Values estimated by a neural network for known or invented materials.

SrHfO3/Pb0.5Ba0.5HfO3 heterostructure, pseudomorphic on Sr0.5Pb0.5ZrO3(001)
functional: an ML model of a dielectric-dependent hybrid + spin-orbit coupling
remark: this method failed a lab check
VBO (SrHfO3 − Ba0.5Pb0.5HfO3): -0.9 eV

Be/β-Ga2O3(100) stack
functional: ML-r2SCAN with HSE06 band edges
remark: this method failed a lab check
n-type SBH: -0.2 eV

SrTe9P14O56 (Pa-3)
functional: ML-r2SCAN
m_e*: 4 m₀

Ca2YTa18S6 (P21/m)
functional: ML-PBEsol + spin-orbit coupling
intrinsic resistivity at 300 K: 99 μΩ·cm